Surrogate-model predictions

crystal  method  ideal work of separation [J/m²]
P6/mmm NbB2(0001) on Pm-3m HoHg(111)  ML-estimated r²SCAN+rVV10  3.52